| Formula | Space group | System | Method | Heat of solution from its element [eV] |
|---|---|---|---|---|
| face-centered cubic Rh | - | single selenium impurity atom | ML-DFT (r2SCAN) | 1.02 |
| hexagonal Sc | P63/mmc | single palladium impurity atom | ML-DFT (r2SCAN) | -1.13 |